# ML estimates for real and hypothetical materials (not calculations)

With ML-r2SCAN meta-GGA, we obtain for Mn3Ru5NiSn3 (space group #156) an estimated band gap E_g of 0.00 eV.
Calculations on BaIn2Ni2Sb4 (space group #44) with ML-r2SCAN meta-GGA yield an electrical resistivity at 300 K of 53 micro-ohm cm.
With ML-r2SCAN+rVV10, we obtain for the Mo(110)/monolayer PdS2 junction a work of adhesion W_adh for rigid separation of 4.59 J/m².
Calculations on PtSn4 on Si(001), with segregated S with ML-r2SCAN with HSE06 band edges (remark: this method failed a lab check) yield a φ_Bn of 0.52 eV.
Calculations on a dilute Sc solute in Pt (space group Fm-3m) with ML-r2SCAN meta-GGA yield an impurity solution energy relative to its pure element of -4.37 eV.
With ML-r2SCAN+rVV10, we obtain for the PdBi2/monolayer α-In2Se3 (octahedral In down) junction a work of adhesion W_adh for rigid separation of 0.49 J/m².
Calculations on Zr5Si3/AlSb(110) with ML-r2SCAN meta-GGA yield an interface energy of 0.86 J/m².
With ML-r2SCAN+rVV10 with HSE06 band edges, we obtain for Sb2Te2Se(0001) [R-3m] deposited on SiC(100) [F-43m], lattice match 2 a valence band discontinuity ΔE_v (positive if higher in Sb2Te2Se) of 1.63 eV.
With ML-r2SCAN+rVV10, we obtain for monolayer MoS2 on Mg(10-10) a work of adhesion W_adh for rigid separation of 0.66 J/m².
With ML-HSE06 hybrid DFT, we obtain for Na9RhSi6O18 (11-20) (space group #161) (from the bulk band edges) an ionisation energy of 4.87 eV.
With ML-HSE06 + SOC, we obtain for the In0.375Ga0.625As0.8125P0.1875/InxGa1−xP (x = 0.375) heterojunction, (110) orientation, at the in-plane lattice constant of In0.375Ga0.625As (remark: this method failed a lab check) a conduction band discontinuity ΔE_c (positive if higher in In0.375Ga0.625P) of 0.25 eV.
With ML-r2SCAN meta-GGA, we obtain for calcium gadolinium oxoborate (Ca4GdO(BO3)3) (space group #8) an average linear thermal expansion coefficient at 300 K of 8.7 ppm/K.
Calculations on SrInAlO4 (space group #62) with ML-r2SCAN meta-GGA yield a lattice contribution to the thermal conductivity at 300 K (directional average, single isotope per element, r2SCAN + BTE) of 7.1 W m⁻¹ K⁻¹.
Calculations on the Al host with Zr solute at T = 650 K with ML-r2SCAN meta-GGA yield a ΔG_seg at grain boundaries of -0.43 eV.
With ML-r2SCAN+rVV10 on a learned potential's paths, we obtain for Mg migration by the vacancy mechanism in HgMg3Te4 (space group P-43m) (charge: 2, path: the easiest) a migration barrier E_m of 0.83 eV.
Calculations on Fe2ZnGe (space group #225) with ML-r2SCAN meta-GGA yield an electrical resistivity at 300 K of 31.8 micro-ohm cm.